These calculated values have been blurred a little, so none is exact.

Result for Be on B's site next to O on N's site in h-BN (P63/mmc), approximate HSE06 hybrid DFT level, binding energy (positive = bound) for EF at the VBM: about 2.1 eV.
The approximate PBE0 result for the binding energy (positive = bound) for Zn_Al^{-} + Vac_Al^{2-} -> (Zn_Al–Vac_Al)^{3-} of a pair made of Al-site Zn and an Al vacancy defect (Zn_Al–Vac_Al) in sapphire (Al2O3) (remark: Zn_Al–v_Al can rearrange into a lower defect; v_Al can rearrange into a lower defect) is about -0.32 eV.
The table lists the approximate HSE06 hybrid DFT binding energy (positive = bound) for Fermi level at the host's own trapped hole's level for Ba on Hf's site next to interstitial Li in monoclinic HfO2 (P21/c) (remark: the host may rearrange around Ba_Hf–Li_i(+1); the host may rearrange around Ba_Hf(+1); a lower state of Ba_Hf(+1) may be missing) as -0.4 eV.
Note on a pair made of O-site C and Ga-site Zn (C_O–Zn_Ga) in beta-Ga2O3 (C2/m): binding energy (positive = bound) for C_O^{4+} + Zn_Ga^{-} -> (C_O–Zn_Ga)^{3+} with approximate HSE06 hybrid DFT is 2.45 eV.
[approximate r2SCAN meta-GGA] The binding energy (positive = bound) for In_Ga^{0} + Li_Ga^{+} -> (In_Ga–Li_Ga)^{+} for a pair made of Ga-site In and Ga-site Li (In_Ga–Li_Ga) in wurtzite GaN (P63mc) is -0.03 eV.
Estimated binding energy (positive = bound) for Al_Hf^{0} + Sc_Hf^{0} -> (Al_Hf–Sc_Hf)^{0} for a pair made of Hf-site Al and Hf-site Sc (Al_Hf–Sc_Hf) in ferroelectric orthorhombic HfO2 (remark: the host may rearrange around Al_Hf–Sc_Hf(0)) (approximate HSE06 hybrid DFT): about 1.26 eV.
For a pair made of O-site F and Ga-site Si (F_O–Si_Ga) in InGaZnO4 (P2/m, an ordered alloy), the approximate r2SCAN meta-GGA binding energy (positive = bound) for F_O^{+} + Si_Ga^{+} -> (F_O–Si_Ga)^{2+} is -0.2 eV.
For C on O's site next to Y on Hf's site in monoclinic HfO2 (P21/c), approximate HSE06 hybrid DFT gives the binding energy (positive = bound) for C_O^{3+} + Y_Hf^{-} -> (C_O–Y_Hf)^{2+} as about 0.89 eV.
Note that the approximate HSE06 hybrid DFT binding energy (positive = bound) for EF at the VBM for a pair made of Al-site Mg and a La vacancy defect (Mg_Al–Vac_La) in rhombohedral perovskite LaAlO3 (remark: the host may rearrange around Mg_Al–v_La(+1); a lower state of Mg_Al–v_La(+1) may be missing) is about 1.34 eV.
According to approximate HSE06 hybrid DFT, the binding energy (positive = bound) for EF at the VBM for N on O's site next to Zn on Cu's site in Cu2O (Pn-3m) equals about 0.05 eV.
Going by approximate PBE0, the binding energy (positive = bound) for F_O^{+} + Fe_Ga^{-} -> (F_O–Fe_Ga)^{0} for F on O's site next to Fe on Ga's site in beta-Ga2O3 (C2/m) should be about 0.83 eV.
What does approximate HSE06 hybrid DFT give for the binding energy (positive = bound) for Mg_Hf^{2-} + Zr_Hf^{0} -> (Mg_Hf–Zr_Hf)^{2-} of a pair made of Hf-site Mg and Hf-site Zr (Mg_Hf–Zr_Hf) in monoclinic HfO2 (P21/c)? about -0.05 eV.
For reference, the approximate PBE0 binding energy (positive = bound) for Sn_Hf^{0} + Sr_Hf^{0} -> (Sn_Hf–Sr_Hf)^{0} for a pair made of Hf-site Sn and Hf-site Sr (Sn_Hf–Sr_Hf) in monoclinic HfO2 (P21/c) (remark: the host may rearrange around Sn_Hf–Sr_Hf(0); the host may rearrange around Sr_Hf(0)) is about 0.34 eV.
The entry for a pair made of Si-site C and Si-site Sn (C_Si–Sn_Si) in alpha-quartz SiO2 (remark: the host may rearrange around C_Si–Sn_Si(-1)) records the approximate HSE06 hybrid DFT binding energy (positive = bound) for C_Si^{0} + Sn_Si^{-} -> (C_Si–Sn_Si)^{-} as about 1.23 eV.
